BaAl2O4 (space group Pnma) by ML-r2SCAN+U and HSE06 → total IR intensity 5051 km/mol
SnSr₄S₅ (space group P-6) by ML-r²SCAN → total IR intensity 4325 km/mol
Ag2BaO2 (space group C2/c) by ML-r²SCAN → total IR intensity 2136 km/mol
spinel zinc silicate by ML-PBEsol+U → total IR intensity 5130 km/mol
TbSr₂SbO₆ (space group Cc) by ML-r²SCAN → total IR intensity 7799 km/mol
Sn₂Lu₃YO₈ (space group Fd-3m) by ML-PBEsol+U → total IR intensity 11890 km/mol
V₂AgKO₆ (space group C2/c) by ML-r²SCAN → total IR intensity 8521 km/mol
Mg2SeS (space group Pmn21) by ML-r2SCAN+rVV10 and r2SCAN → total IR intensity 1372 km/mol
Si₂VO₆ (space group C2/c) by ML-r2SCAN+U and HSE06 → total IR intensity 11449 km/mol
GaYLaO₅ (space group Pbam) by ML-r2SCAN+U and HSE06 → total IR intensity 5972 km/mol
Bi₂SmO₄I (space group P4/mmm) by ML-r²SCAN → total IR intensity 7701 km/mol
Cr₄AlLiS₈ (space group F-43m) by ML-r²SCAN → total IR intensity 4691 km/mol